Machine-learning estimates, not calculations

When a CuSbS2 (001)/MgI2 (0001) junction is calculated with ML-predicted r2SCAN+rVV10, the work of interfacial separation is 0.23 J m⁻². When an YNbO4 (22-1)/YCuS2 (100) junction is calculated with ML-predicted r2SCAN+rVV10, the work of interfacial separation is 1.11 J m⁻². We ran ML-predicted r2SCAN+rVV10 on a ZrSi2 (001)/cubic CdSe (110) junction (remark: this method failed a lab check: work of separation) and found that its work of interfacial separation is 0.88 J m⁻². When a TiSi2 (001) [Cmcm]/Fe (100) junction is calculated with ML-predicted r2SCAN+rVV10, the work of interfacial separation is 4.77 J m⁻².